1. Hf14ZrNbO32 in P1, triclinic: ML-HSE06 hybrid DFT predicted band gap Eg 2.1 eV
2. Bi4VO9 in R-3c, rhombohedral: ML-HSE06 hybrid DFT predicted band gap Eg 0.0 eV
3. RbNa2TaP8 in P4/nnc, tetragonal: ML-evGW0 predicted band gap Eg 2.7 eV
4. C8H9ClF3NO in P1: ML-HSE06 hybrid DFT predicted band gap Eg 5.5 eV
5. K2Pt2Ga in C2/c, monoclinic: ML-HSE06 hybrid DFT predicted band gap Eg 0.0 eV
6. ZnCr4Se8 in F-43m, cubic: ML-HSE06 hybrid DFT predicted band gap Eg 0.0 eV
7. Ra4SrBr10 in I4/m: ML-HSE06 hybrid DFT predicted band gap Eg 5.5 eV
8. Ca3AlN3 in P63/m, hexagonal: ML-HSE06 hybrid DFT predicted band gap Eg 2.0 eV